crystal; space group; system; functional; remark; result
monoclinic Pd3Pt2In intermetallic; P21/m; (010) surface; ML-r2SCAN meta-GGA; -; E_surf 1.54 J/m2
tetragonal NbNi12CuGa2 intermetallic; P4/mmm; (201) surface; ML-r2SCAN meta-GGA; -; E_surf 2.20 J/m2
orthorhombic Sr2NiH6 (strontium nickel hydride); Immm; -; ML-r2SCAN meta-GGA; -; elastic shear modulus 33.4 GPa
Ru; P63/mmc; dilute Sb solute; ML-r2SCAN meta-GGA; -; enthalpy of solution from the pure element 1.01 eV
orthorhombic Mn3FePt2 intermetallic; Cmmm; -; ML-r2SCAN meta-GGA; -; estimated E_gap 0.00 eV
Ga2MoO6; Pnna; -; ML-r2SCAN meta-GGA; -; direction-averaged phonon thermal conductivity of the isotopically pure crystal at 300 K from the Boltzmann transport equation with r2SCAN 3.20 W/(m K)
orthorhombic Bi10In3Li3Ba18Se15S12; Cmc21; -; ML-r²SCAN+rVV10; -; hole effective mass mp* 0.97 m_0
trigonal strontium metavanadate; P-31m; -; ML-r2SCAN meta-GGA; -; elastic shear modulus 42.9 GPa
P63/mmc MnAs(10-10) on I-42m Cu2ZnSiTe4(001); -; -; ML-r²SCAN+rVV10 with HSE06 band edges; this method failed a lab check; Ec − EF at the interface 0.63 eV
rhombohedral CrWO3 (chromium tungsten oxide); R-3; -; ML-r²SCAN+U; -; estimated E_gap 2.14 eV
YTaBa; Cmcm; -; ML-r2SCAN meta-GGA; -; enthalpy of formation 0.16 eV atom⁻¹
Pm-3m LaMg(100) on Fm-3m PrN(100); -; -; ML-r²SCAN+rVV10; this method failed a lab check; interfacial work of separation 1.48 J/m2
cubic CsNa4Mn3Bi12 intermetallic; Im-3; -; ML-HSE06 hybrid DFT; -; estimated E_gap 0.00 eV
triclinic barium hafnium sulfide; P-1; -; ML-r²SCAN+rVV10; without LO-TO splitting; ω_max(Γ) 382 cm^-1
Rh (111)/KTaO3 (110) (cubic perovskite structure) interface; -; -; ML-r²SCAN+rVV10 with HSE06 band edges; -; Ec − EF at the interface 0.07 eV
monoclinic Zn3GaMg2 intermetallic; P21/m; (001) surface; ML-r2SCAN meta-GGA; -; Ead of H using r²SCAN 0.14 eV
rhombohedral Sr9Ca17BeO27 (strontium calcium beryllium oxide); R3m; -; ML-r²SCAN, quasi-harmonic to first order; -; αV/3 at 300 K (r2SCAN) 12.1 ×10⁻⁶ K⁻¹
monoclinic HgPd3Ca4 intermetallic; C2/m; -; ML-r²SCAN+rVV10; -; B0 53 GPa
cubic ScPdSb (scandium palladium antimonide); F-43m; Se_Sb; ML-HSE06 hybrid DFT; further charges may be stable; transition level ε(1+/0) measured from the VBM 0.38 eV
Nb5MoRu2; P-3; (0001) surface; ML-r2SCAN meta-GGA; -; E_surf 2.79 J/m2
cubic Pd3Ge (palladium germanide); Pm-3m; (111) surface; ML-r2SCAN meta-GGA; -; WF 4.86 eV
interface between Zr3Ga2 and Ga2AsSb (001); -; -; ML-r²SCAN with HSE06 band edges; this method failed a lab check; Ec − EF at the interface 0.06 eV
hexagonal AuSc4C2S; P-6m2; -; ML-r2SCAN meta-GGA; -; elastic shear modulus 62 GPa
Ir with V in solid solution (900 K); -; -; ML-r2SCAN meta-GGA; -; GB segregation free energy -0.13 eV
1L SnS2 in contact with Cu3Au (111); -; -; ML-r²SCAN+rVV10; -; unrelaxed work of adhesion 1.33 J/m2
tetragonal Ca4AgGa intermetallic; P4/mmm; -; ML-r2SCAN meta-GGA; -; ρ(300 K) 23.8 micro-ohm cm
monoclinic ordered FeTe0.5Se1.5; Pm; -; ML-r²SCAN+rVV10; -; elastic shear modulus 37.4 GPa
interface between ScRh and Cd2SeTe (110); -; -; ML-r2SCAN meta-GGA; -; specific interface energy γi 0.18 J/m2
tetragonal ZrGa intermetallic; I41/amd; gallium vacancy (V_Ga) diffusion, path: the easiest; ML-r²SCAN on a learned potential's paths; -; E_mig 0.87 eV
Co with Sn in solid solution (850 K); -; -; ML-r2SCAN meta-GGA; -; GB segregation free energy -0.63 eV
rhombohedral Mg3Hf5Ti2Pt10 intermetallic; R-3m; -; ML-r2SCAN meta-GGA; -; elastic shear modulus 46.5 GPa
triclinic lithium borocarbide; P1; -; ML-r2SCAN meta-GGA; without LO-TO splitting; ω_max(Γ) 1311 cm^-1